Properties predicted by machine learning for possibly hypothetical materials (not simulated directly).

compound & method & remark & work of separation W$_{sep}$ [J/m2] \\
\hline
cubic CuBr(110) on top of orthorhombic Cs$_{2}$Se$_{3}$(010) & ML-r2SCAN+rVV10 & this method failed a lab check & 0.37 \\
tetragonal MnPt(110) on top of tetragonal CuInS$_{2}$(110) & ML-r2SCAN+rVV10 & this method failed a lab check & 1.75 \\
rhombohedral TlErS$_{2}$(0001) on top of cubic LiH(100) & ML-r2SCAN+rVV10 & this method failed a lab check & 0.12 \\
cubic Li(100) on top of cubic TaN(100), fit 2 & ML-r2SCAN+rVV10 & this method failed a lab check & 1.59 \\
hexagonal GaN(0001)A on top of hexagonal Pt$_{2}$Si$_{3}$(10$\bar{1}$0) & ML-r2SCAN+rVV10 & this method failed a lab check & 2.88 \\
cubic CoSi$_{2}$(111) on top of tetragonal MoSi$_{2}$(001) & ML-r2SCAN+rVV10 & this method failed a lab check & 3.03 \\
hexagonal NbB$_{2}$(10$\bar{1}$1) on top of cubic TaN(100) & ML-r2SCAN+rVV10 & this method failed a lab check & 2.71 \\
cubic Na$_{2}$S(111) on top of monoclinic ZrSe$_{3}$(101) & ML-r2SCAN+rVV10 & this method failed a lab check & 0.29 \\
cubic HoAs(100) on top of cubic TbHg(100) & ML-r2SCAN+rVV10 & this method failed a lab check & 1.90 \\
trigonal SrSb$_{2}$O$_{6}$(11$\bar{2}$0) on top of rhombohedral MgPdF$_{6}$(0001), fit 2 & ML-r2SCAN+rVV10 & this method failed a lab check & 1.05 \\
I4/mmm HfH2(101) on Cmc21 BaMgF4(010) & ML-r2SCAN+rVV10 & this method failed a lab check & 0.57 \\
hexagonal Re(0001) on top of tetragonal BaSnO$_{3}$(100) & ML-r2SCAN+rVV10 & this method failed a lab check & 2.41 \\